Formula & Space group & Functional & Young's modulus (Y) [GPa] \\
\hline
Pt3Ag4Ga & I4/mmm & ML-r²SCAN & 117 \\